These calculated values have been blurred a little, so none is exact

When the complex formed by titanium incorporated on the hafnium sublattice and nitrogen in an interstitial position (Ti_Hf–N_i) in monoclinic hafnium(IV) oxide is calculated with approximate HSE (remark: Ti_Hf–N_i can rearrange into a lower defect), the E(3+/2+) - E_VBM is 1.74 eV.